ML-r²SCAN+rVV10 gives amorphous Zn63Se23Al14 oxide (remark: a learned potential made the glass) an E of 79 GPa.
ML-DFT (r2SCAN) predicts that AgHg2GaS4 [I-42m] has a high-frequency dielectric constant of 8.
ML-DFT (r2SCAN) predicts that a neutral strontium-site vacancy in Ga2InSr2 [C2/m] (Sr-rich limit) has a defect formation enthalpy ΔH_f of 2.3 eV.
ML-DFT (r2SCAN) predicts that BaSrGa2Al2 [P4mm] has a formation enthalpy of -0.4 eV atom⁻¹.
ML-r²SCAN+rVV10 with HSE06 band edges gives a rhombohedral Bi4Se3(0001) contact on cubic BaF2(111) (remark: this method failed a lab check) a φ_Bn of 4.1 eV.
ML-DFT (r2SCAN) gives the La3Ca2GeP2N (100) surface [Cmcm] an electron work function of 2.6 eV.
ML-DFT (r2SCAN) gives BiScBr6 [P-6] a rigidity modulus of 4.5 GPa.
ML-r²SCAN+rVV10 with HSE06 band edges gives a tetragonal FePd(101) contact on tetragonal ZnGa2S4(100) (remark: this method failed a lab check) a φ_Bn of 1.8 eV.
ML-DFT (r2SCAN) predicts that Sn2Al3Nb15 [P-4m2] has a formation enthalpy of -0.2 eV atom⁻¹.
ML-r²SCAN+rVV10 predicts that the In3AsS3 (11-20) surface [R3m] has an ionization energy of 5.8 eV.
ML-r²SCAN+rVV10 predicts that the Y3CBi (130) surface [Cmcm] has an electron work function of 3.2 eV.
ML-r²SCAN+rVV10 predicts that Ga(010) on top of Ti-ended Ti5Si3(10−11) (Mn5Si3 structure) (remark: this method failed a lab check) has an interface separation energy of 2.8 J/m².